CoLiTe (space group P21/c) was studied in ML-r2SCAN, where its interband ε2 (1 eV) equals 15.6. Within ML-r2SCAN, AuCuPtZn (space group P4mm) is found to have an interband ε2 (1 eV) of 26.3. C2MoPr (space group Pnma) was studied in ML-r2SCAN, where its interband ε2 (1 eV) equals 24.7. Within ML-r2SCAN, AgAsNa (space group I4/mmm) is found to have an interband ε2 (1 eV) of 9.4. Within ML-r2SCAN, Ag6GeZn (space group I4/mmm) is found to have an interband ε2 (1 eV) of 42.7. Ir2MnSi (space group P4/mmm) was studied in ML-r2SCAN, where its interband ε2 (1 eV) equals 23.5. CaPt (space group Pmmn) was studied in ML-r2SCAN, where its interband ε2 (1 eV) equals 25.9. Within ML-r2SCAN, IrY3Mg4 (space group Pmmm) is found to have an interband ε2 (1 eV) of 28.0. Within ML-r2SCAN, Ag3Mn4 (space group C2/m) is found to have an interband ε2 (1 eV) of 29.3. Within ML-r2SCAN, AsPdSm (space group P63/mmc) is found to have an interband ε2 (1 eV) of 5.8. Within ML-r2SCAN, La2Pd4Ga3Al (space group P-4m2) is found to have an interband ε2 (1 eV) of 34.1. SnTa2Ti2VW6 (space group P212121) was studied in ML-r2SCAN, where its interband ε2 (1 eV) equals 41.8. Within ML-r2SCAN, BaPt2Sn5Ti2 (space group I4) is found to have an interband ε2 (1 eV) of 33.3. Within ML-r2SCAN, Ba3Ga2PtY3 (space group I4/mmm) is found to have an interband ε2 (1 eV) of 25.3. Within ML-r2SCAN, C4Hf (space group C2/m) is found to have an interband ε2 (1 eV) of 14.0. Within ML-r2SCAN, Ba4Cu6La8Pt2Zn3 (space group P1) is found to have an interband ε2 (1 eV) of 38.0.